# Neural-network predictions for real and hypothetical materials (not first-principles results)

ML-r2SCAN, quasi-harmonic to first order predicts that Sr2LaTe3 in I4/mmm has a mean linear thermal expansion at 300 K by r2SCAN of 13.5 10⁻⁶/K.
ML-r2SCAN, quasi-harmonic to first order gives Tb2BC in C2/m a mean linear thermal expansion at 300 K by r2SCAN of 7.8 10⁻⁶/K.